Machine-learning estimates for materials that may not exist (not first-principles results).

[ML-r²SCAN+rVV10] CaAg2I13F3 (P-4m2): in-plane (ab) electron effective mass = 0.51 m0
[ML-r²SCAN] trigonal potassium thallium nickel fluoride (KTlNiF6) (P-31c, #163): in-plane (ab) electron effective mass = 0.82 m0
[ML-r²SCAN] Mg2CoCr3S8 (R-3m): in-plane (ab) electron effective mass = 0.90 m0
[ML-r²SCAN+rVV10] tetragonal strontium magnesium telluride (SrMgTe2) (I4/mcm, #140): in-plane (ab) electron effective mass = 0.37 m0